Machine-learning estimates, not calculations

## monoclinic HfO₂ (space group P2₁/c, No. 14), Mg–As complex (Mg_Hf–As_Hf)
surrogate HSE06 results
remark: shallow levels aren't counted
E(-3/-5) - E_VBM: 5.28 eV

## wurtzite ZnO (space group P63mc), Cd on Zn's site next to interstitial Co
surrogate HSE06 results
binding energy (isolated defects minus complex) for Cd_Zn⁺¹ + Coᵢ⁺² → (Cd_Zn–Coᵢ)⁺³: -0.11 eV

## monoclinic ZrO₂, Cu–As complex (Cuᵢ–As_O)
ML-HSE06 results
binding energy (isolated defects minus complex) for neutral defects: 3.3 eV

## α-Al2O3 (space group R-3c), As on Al's site next to interstitial Co
ML-HSE06 results
remark: shallow levels aren't counted
E(+5/+4) - E_VBM: 0.26 eV

## zinc-blende AlAs, C interstitial migration, charge state -1
ML-estimated r2SCAN results
migration barrier: 1.01 eV

## zinc-blende GaAs (space group F-43m), Ge on Ga's site next to a vacancy of As
ML-estimated HSE06 results
binding energy (isolated defects minus complex) for neutral defects: 1.48 eV

## wurtzite BeO, Mg–B complex (Mg_Be–B_Be)
ML-predicted HSE06 results
binding energy (isolated defects minus complex) for B_Be⁻⁴ + Mg_Be⁰ → (B_Be–Mg_Be)⁻⁴: 0.72 eV

## fluorite-type CaF₂, B interstitial migration, charge state +1
ML-HSE06 results
migration barrier: 0.94 eV

## BN (space group F-43m), interstitial Cu next to interstitial Fe
ML-predicted HSE06 results
binding energy (isolated defects minus complex) for Cuᵢ⁻¹ + Feᵢ⁰ → (Cuᵢ–Feᵢ)⁻¹: 1.34 eV

## 4H-SiC (space group P63mc), Si on C's site next to a vacancy of Si
estimated HSE06 results
binding energy (isolated defects minus complex) for Si_C⁰ + V_Si⁰ → (Si_C–V_Si)⁰: 2.62 eV

## diamond-cubic Ge, Cr interstitial migration, charge state +2
ML-predicted HSE06 results
migration barrier: 0.67 eV

## diamond cubic Si (space group Fd3̄m, No. 227), Ni–Mn complex (Niᵢ–Mnᵢ)
ML-HSE06 results
remark: shallow levels aren't counted
E(+2/+1) - E_VBM: 0.3 eV